Neural-network predictions for real and hypothetical materials

Crystal & Symmetry & Case & Method & Remark & Result \\
\hline
Ru(0001)/RhSi(110) & - & - & ML-r²SCAN+rVV10 & this method failed a lab check & work of separation 4.09 J m⁻² \\
Zr8Fe8Ni15Au45 & R-3m & - & ML-DFT (r2SCAN) & - & Drude plasma frequency 2.81 eV \\
YGe(010) (Cmcm)/TiSi$_2$(111) (Fddd) stack & - & - & ML-r²SCAN+rVV10 & this method failed a lab check & work of separation 1.97 J m⁻² \\
V6BrClF14 & Cm & - & ML-r²SCAN+U+rVV10 & - & m$_e$* 17.8 m_e \\
Sc$_2$Pt$_3$ & Cmce & - & ML-r²SCAN, quasi-harmonic to first order & - & r2SCAN-calculated average linear thermal expansivity at room temperature 10.5 ×10⁻⁶ K⁻¹ \\
YAs$_2$ & C2/c & - & ML-DFT (r2SCAN) & - & bulk modulus B$_0$ 71 GPa \\
Ti(0001) (P6$_3$/mmc)/CaGa$_4$O$_7$(100) (C2/c) contact & - & - & ML-r²SCAN+rVV10 with HSE06 band edges & this method failed a lab check & Schottky barrier height for electrons 0.24 eV \\
WMoSi$_2$As$_6$ & P$\bar{3}$m1 & temperature: 300 & ML-r²SCAN+rVV10 & - & average LTC at room temperature excluding isotope scattering, from r2SCAN Boltzmann transport calculations 38 W/m-K \\